Learned estimates of DFT results.

## amorphous Co74B22Ca4 oxide
ML-r²SCAN results
remark: a learned potential made the glass
low-frequency dielectric constant: 11.3

## amorphous B36N23O35H6 at 2.965 g/cm³
ML-r²SCAN results
remark: a learned potential made the glass
low-frequency dielectric constant: 6.65

## silicon zirconium boron oxide glass (Si0.48Zr0.45B0.07O1.965)
ML-r²SCAN results
remark: a learned potential made the glass
low-frequency dielectric constant: 9.7

## Se-Sb-As glass (40 at.% Sb and 12 at.% As, balance Se)
ML-r²SCAN results
remark: a learned potential made the glass
low-frequency dielectric constant: 27.0

## amorphous Se60Al40 oxide
ML-r²SCAN results
remark: a learned potential made the glass
low-frequency dielectric constant: 7.13

## niobium hafnium zirconium oxide glass (Nb0.62Hf0.35Zr0.03O2.31)
ML-r²SCAN results
remark: a learned potential made the glass
low-frequency dielectric constant: 20.6

## amorphous Mg34Zn32Mo20Sn14 oxide
ML-r²SCAN results
remark: a learned potential made the glass
low-frequency dielectric constant: 13.9

## amorphous Ga42Sn41Zn17 oxide
ML-r²SCAN results
remark: a learned potential made the glass
low-frequency dielectric constant: 13.5

## amorphous La47Bi29Nb24 oxide
ML-r²SCAN results
remark: a learned potential made the glass
low-frequency dielectric constant: 23.9

## AlZrLaON glass (19.6 at.% Al, 13.8 at.% Zr, 8.4 at.% La, 35.5 at.% O and 22.7 at.% N)
ML-r²SCAN results
remark: a learned potential made the glass
low-frequency dielectric constant: 19.1

## amorphous Se oxynitride with 22% N
ML-r²SCAN results
remark: a learned potential made the glass
low-frequency dielectric constant: 9.8

## aluminum hafnium tantalum oxide glass (Al0.52Hf0.25Ta0.23O1.855)
ML-r²SCAN results
remark: a learned potential made the glass
low-frequency dielectric constant: 13.4

## SiMgON glass (34.5 at.% Si, 1.1 at.% Mg, 53.5 at.% O and 11 at.% N)
ML-r²SCAN results
remark: a learned potential made the glass
low-frequency dielectric constant: 4.67

## AlHfSiON glass (15.6 at.% Al, 14.5 at.% Hf, 7.1 at.% Si, 55.3 at.% O and 7.5 at.% N)
ML-r²SCAN results
remark: a learned potential made the glass
low-frequency dielectric constant: 12.0

## amorphous Sn87In13 oxide
ML-r²SCAN results
remark: a learned potential made the glass
low-frequency dielectric constant: 14.8

## amorphous As29Ga5Se50Te16
ML-r²SCAN results
remark: a learned potential made the glass
low-frequency dielectric constant: 15.0

## In-Te-Se glass (39 at.% Te and 21 at.% Se, balance In)
ML-r²SCAN results
remark: a learned potential made the glass
low-frequency dielectric constant: 19.2

## amorphous La63Al19Zr18 oxynitride with 49% N
ML-r²SCAN results
remark: a learned potential made the glass
low-frequency dielectric constant: 26.0

## tin zinc gallium oxide glass (Sn0.46Zn0.37Ga0.17O1.545)
ML-r²SCAN results
remark: a learned potential made the glass
low-frequency dielectric constant: 14.1

## Ge-Te-Si glass (34 at.% Te and 23 at.% Si, balance Ge)
ML-r²SCAN results
remark: a learned potential made the glass
low-frequency dielectric constant: 20.0

## amorphous In50Sr50 oxide
ML-r²SCAN results
remark: a learned potential made the glass
low-frequency dielectric constant: 14.1

## hafnium zirconium yttrium silicon oxide glass (Hf0.7Zr0.19Y0.06Si0.05O1.97)
ML-r²SCAN results
remark: a learned potential made the glass
low-frequency dielectric constant: 19.2

## aluminum boron calcium silicon oxide glass (Al0.75B0.09Ca0.09Si0.07O1.49)
ML-r²SCAN results
remark: a learned potential made the glass
low-frequency dielectric constant: 8.0

## tantalum germanium lanthanum niobium oxide glass (Ta0.33Ge0.32La0.3Nb0.05O2.04)
ML-r²SCAN results
remark: a learned potential made the glass
low-frequency dielectric constant: 16.2

## HfLaAlON glass (17.4 at.% Hf, 13.4 at.% La, 9.7 at.% Al, 39.2 at.% O and 20.2 at.% N)
ML-r²SCAN results
remark: a learned potential made the glass
low-frequency dielectric constant: 20.8

## SiLaAlON glass (26.7 at.% Si, 10.4 at.% La, 4.6 at.% Al, 23.3 at.% O and 35 at.% N)
ML-r²SCAN results
remark: a learned potential made the glass
low-frequency dielectric constant: 13.1

## amorphous Ga78W11Zn8Al3 oxide
ML-r²SCAN results
remark: a learned potential made the glass
low-frequency dielectric constant: 11.1

## AlHfON glass (40.9 at.% Al, 5.1 at.% Hf, 18.9 at.% O and 35.1 at.% N)
ML-r²SCAN results
remark: a learned potential made the glass
low-frequency dielectric constant: 11.4

## tantalum gallium germanium aluminum oxide glass (Ta0.37Ga0.24Ge0.21Al0.18O1.975)
ML-r²SCAN results
remark: a learned potential made the glass
low-frequency dielectric constant: 11.4

## silicon indium lutetium oxide glass (Si0.4In0.34Lu0.26O1.7)
ML-r²SCAN results
remark: a learned potential made the glass
low-frequency dielectric constant: 10.5

## amorphous La68Zr25Si7 oxide
ML-r²SCAN results
remark: a learned potential made the glass
low-frequency dielectric constant: 24.3

## Ge-Se-Te-In glass (24 at.% Se, 18 at.% Te and 9 at.% In, balance Ge)
ML-r²SCAN results
remark: a learned potential made the glass
low-frequency dielectric constant: 27.1